compound, functional, remark, work of separation [J/m2]
2L-SnSi2, ML-r2SCAN+rVV10, this method failed a lab check, 0.34